ML estimates for real and hypothetical materials.

With ML-r2SCAN meta-GGA, we obtain for Cs3Yb2Ti4V6O3 in No. 83 a cohesive energy of 4.47 eV/atom.